Crystal & Symmetry & Functional & Estimated band gap E$_{g}$ [eV] \\
\hline
Ga$_{15}$O$_{4}$ & I-43d & ML-r²SCAN & 0.0 \\